1. triclinic As2H16C11N2O18 (P1, #1): ML-r2SCAN+rVV10 hole effective mass m_p* 10.5 m₀
2. monoclinic Al2HfO5 (C2/c, #15): ML-r2SCAN+U hole effective mass m_p* 2.42 m₀
3. BaTi2Se5 (P-1): ML-r2SCAN meta-GGA hole effective mass m_p* 0.65 m₀
4. trigonal Zr2N2O (P-3m1, #164): ML-r2SCAN meta-GGA hole effective mass m_p* 0.69 m₀